Estimated by a model fitted to DFT

With ML-DFT-HSE06, we obtain for the (Si(Al) + Re(Al)) complex in α-aluminum(III) oxide (R-3c) (remark: shallow levels aren't counted) a (+2/+1) thermodynamic transition level above the valence band edge of 4.23 eV.